ML-r2SCAN predicts that orthorhombic PdGaIn (#38) has a shear modulus G of 35.2 GPa.

ML-r2SCAN gives Zn12GaGe3 (P4/mmm) a shear modulus G of 15.3 GPa.

ML-r2SCAN gives CaLu12Co6 (Im-3) a shear modulus G of 28.4 GPa.

ML-r²SCAN+rVV10 predicts that monoclinic KRbAl<sub>2</sub>Tl<sub>4</sub>H<sub>12</sub> (#14) has a shear modulus G of 6.9 GPa.

ML-r2SCAN predicts that triclinic Zr<sub>12</sub>Ti<sub>14</sub>Hg<sub>6</sub>W<sub>2</sub>Br<sub>9</sub>N<sub>16</sub> (#1) has a shear modulus G of 37.9 GPa.

ML-r2SCAN gives tetragonal WNi<sub>6</sub>Ag (#123) a shear modulus G of 93 GPa.

ML-r2SCAN gives ScTaW2C4 (P63mc) a shear modulus G of 221 GPa.

ML-r2SCAN predicts that RbZn6PbS3O5 (I-42d) has a shear modulus G of 27.3 GPa.

ML-r²SCAN+rVV10 predicts that monoclinic Sn<sub>7</sub>F<sub>16</sub> (#15) has a shear modulus G of 14.6 GPa.

ML-r2SCAN predicts that cubic Zr<sub>6</sub>RuPd (#200) has a shear modulus G of 30.2 GPa.

ML-r2SCAN gives rhombohedral Hf<sub>3</sub>B<sub>4</sub>N (#166) a shear modulus G of 225 GPa.

ML-r2SCAN predicts that Zr5Ta4 (P6/mmm) has a shear modulus G of 35.7 GPa.